Neural-network predictions for materials that may not exist

With ML-r²SCAN, we obtain for CdAsBr [Pna21] a V/N of 28 Å^3/atom.